Output of a DFT surrogate for known or invented materials:

Q: What does ML-r2SCAN with HSE06's shift give for melt-quenched amorphous Ga27Se73 (at.%) (remark: a learned potential made the glass; this method failed a lab check)?
A: The estimated Tauc bandgap E_g is 1.40 eV.

Q: What does ML-r2SCAN with HSE06's shift give for melt-quenched amorphous Hf6Te61Se33 (at.%) (remark: a learned potential made the glass; this method failed a lab check)?
A: The estimated Tauc bandgap E_g is 0.68 eV.

Task: estimate the ML-r2SCAN with HSE06's shift result for amorphous Si60B31Hf9 oxide (remark: a learned potential made the glass; this method failed a lab check).
Answer: estimated Tauc bandgap E_g 6.81 eV

Task: estimate the ML-r2SCAN with HSE06's shift result for melt-quenched amorphous Ge11Se55S34 (at.%) (remark: a learned potential made the glass; this method failed a lab check).
Answer: estimated Tauc bandgap E_g 1.85 eV

Q: What does ML-r2SCAN with HSE06's shift give for melt-quenched amorphous In12Sb52Te36 (at.%) (remark: a learned potential made the glass; this method failed a lab check)?
A: The estimated Tauc bandgap E_g is 0.29 eV.

Q: What does ML-r2SCAN with HSE06's shift give for melt-quenched amorphous Ta14Hf10Sb11Se65 (at.%) (remark: a learned potential made the glass; this method failed a lab check)?
A: The estimated Tauc bandgap E_g is 1.77 eV.

Task: estimate the ML-r2SCAN with HSE06's shift result for melt-quenched amorphous Al0.4Ta0.34B0.26O0.75N0.72 (remark: a learned potential made the glass; this method failed a lab check).
Answer: estimated Tauc bandgap E_g 3.60 eV

Task: estimate the ML-r2SCAN with HSE06's shift result for melt-quenched amorphous B2O3–SiO2–Al2O3 (31.9 mol% B2O3, 51.9 mol% SiO2, 16.3 mol% Al2O3) (remark: a learned potential made the glass; this method failed a lab check).
Answer: estimated Tauc bandgap E_g 7.32 eV

Q: What does ML-r2SCAN with HSE06's shift give for melt-quenched amorphous Ba35Ga23Te42 (at.%) (remark: a learned potential made the glass; this method failed a lab check)?
A: The estimated Tauc bandgap E_g is 1.80 eV.

Task: estimate the ML-r2SCAN with HSE06's shift result for amorphous Zr61La30Co9 oxynitride with 42% N (remark: a learned potential made the glass; this method failed a lab check).
Answer: estimated Tauc bandgap E_g 3.11 eV

Task: estimate the ML-r2SCAN with HSE06's shift result for melt-quenched amorphous Ta2O5–SiO2–La2O3 (71.9 mol% Ta2O5, 24.6 mol% SiO2, 3.5 mol% La2O3) (remark: a learned potential made the glass; this method failed a lab check).
Answer: estimated Tauc bandgap E_g 4.77 eV

Task: estimate the ML-r2SCAN with HSE06's shift result for melt-quenched amorphous ZnO–WO3–SiO2 (58 mol% ZnO, 22 mol% WO3, 20 mol% SiO2) (remark: a learned potential made the glass; this method failed a lab check).
Answer: estimated Tauc bandgap E_g 4.20 eV

Task: estimate the ML-r2SCAN with HSE06's shift result for melt-quenched amorphous Zr14As21Te65 (at.%) (remark: a learned potential made the glass; this method failed a lab check).
Answer: estimated Tauc bandgap E_g 0.80 eV

Q: What does ML-r2SCAN with HSE06's shift give for melt-quenched amorphous La2O3-Y2O3 (molar ratio 57:43) (remark: a learned potential made the glass; this method failed a lab check)?
A: The estimated Tauc bandgap E_g is 5.02 eV.

Task: estimate the ML-r2SCAN with HSE06's shift result for amorphous Fe61Ba39 oxynitride with 13% N (remark: a learned potential made the glass; this method failed a lab check).
Answer: estimated Tauc bandgap E_g 3.63 eV

Task: estimate the ML-r2SCAN with HSE06's shift result for melt-quenched amorphous Si38Se53S9 (at.%) (remark: a learned potential made the glass; this method failed a lab check).
Answer: estimated Tauc bandgap E_g 2.55 eV

Task: estimate the ML-r2SCAN with HSE06's shift result for melt-quenched amorphous Ga0.8Lu0.2O0.6N0.6 (remark: a learned potential made the glass; this method failed a lab check).
Answer: estimated Tauc bandgap E_g 2.88 eV

Task: estimate the ML-r2SCAN with HSE06's shift result for melt-quenched amorphous Ta2O5–GeO2–SiO2 (51.5 mol% Ta2O5, 27.3 mol% GeO2, 21.2 mol% SiO2) (remark: a learned potential made the glass; this method failed a lab check).
Answer: estimated Tauc bandgap E_g 4.89 eV

Q: What does ML-r2SCAN with HSE06's shift give for melt-quenched amorphous Ta2O5–ZrO2–HfO2 (26.6 mol% Ta2O5, 45.6 mol% ZrO2, 27.8 mol% HfO2) (remark: a learned potential made the glass; this method failed a lab check)?
A: The estimated Tauc bandgap E_g is 4.83 eV.

Task: estimate the ML-r2SCAN with HSE06's shift result for melt-quenched amorphous SiO2–B2O3 (98 mol% SiO2, 2 mol% B2O3) (remark: a learned potential made the glass; this method failed a lab check).
Answer: estimated Tauc bandgap E_g 8.13 eV

Q: What does ML-r2SCAN with HSE06's shift give for melt-quenched amorphous Al2O3–B2O3–SiO2–CaO (32.3 mol% Al2O3, 18 mol% B2O3, 31.6 mol% SiO2, 18 mol% CaO) (remark: a learned potential made the glass; this method failed a lab check)?
A: The estimated Tauc bandgap E_g is 6.56 eV.

Q: What does ML-r2SCAN with HSE06's shift give for melt-quenched amorphous As37Sb10Se53 (at.%) (remark: a learned potential made the glass; this method failed a lab check)?
A: The estimated Tauc bandgap E_g is 1.41 eV.

Task: estimate the ML-r2SCAN with HSE06's shift result for melt-quenched amorphous Al0.6Hf0.27Si0.13O0.68N0.68 (remark: a learned potential made the glass; this method failed a lab check).
Answer: estimated Tauc bandgap E_g 4.05 eV

Q: What does ML-r2SCAN with HSE06's shift give for melt-quenched amorphous Ge46Sb24Te17Se13 (at.%) (remark: a learned potential made the glass; this method failed a lab check)?
A: The estimated Tauc bandgap E_g is 0.33 eV.